Estimated by a model fitted to DFT

## cubic TiW(110) [bcc (110)]/C15 YNi2(111)
estimated r²SCAN+rVV10 results
work of separation: 3.38 J/m²

## tetragonal TiAl(110)/orthorhombic SrRuO3(100)
estimated r²SCAN+rVV10 results
work of separation: 3.2 J/m²

## tetragonal NbAs(001)/M'-GdTaO4(11-1)
estimated r²SCAN+rVV10 results
remark: this method failed a lab check: work of separation
work of separation: 2.25 J/m²

## Im-3m Li(110) on Fm-3m Mg2Si(111)
estimated r²SCAN+rVV10 results
remark: this method failed a lab check: work of separation
work of separation: 1.05 J/m²

## hexagonal Re(0001)/fcc Cu(110)
estimated r²SCAN+rVV10 results
work of separation: 3.61 J/m²

## Pm-3m PrCd(100) on C2/m NbTe2(20-1)
estimated r²SCAN+rVV10 results
work of separation: 1.86 J/m²

## Pm-3m VRh3(100) on I-42d ZnSiAs2(110)
estimated r²SCAN+rVV10 results
remark: this method failed a lab check: work of separation
work of separation: 3.16 J/m²

## tetragonal SnO(001)/orthorhombic SrV2O6(001)
estimated r²SCAN+rVV10 results
work of separation: 0.31 J/m²

## orthorhombic SrZrO3(001)/cubic CoCr2O4(110)
estimated r²SCAN+rVV10 results
work of separation: 2.94 J/m²

## P63/mmc Hf(10-11) on I-42d CuGaS2(101)
estimated r²SCAN+rVV10 results
remark: this method failed a lab check: work of separation
work of separation: 2.73 J/m²

## hexagonal GdInO3(10-10)/cubic PbS(100)
estimated r²SCAN+rVV10 results
work of separation: 0.73 J/m²

## NaTl-type LiGa(110)/monoclinic Ta2Se3(10-1)
estimated r²SCAN+rVV10 results
work of separation: 0.63 J/m²

## trigonal SiO2(10-10)/orthorhombic InOF(101)
estimated r²SCAN+rVV10 results
work of separation: 2.4 J/m²

## fluorite-type NiSi2(111)/β-BaCu4S3(010)
estimated r²SCAN+rVV10 results
remark: this method failed a lab check: work of separation
work of separation: 0.58 J/m²

## cubic Co2MnSi(110)/bcc W(111)
estimated r²SCAN+rVV10 results
work of separation: 4.44 J/m²

## Pnnm Zr2Se(110) on Fm-3m Pb(100)
estimated r²SCAN+rVV10 results
work of separation: 2.08 J/m²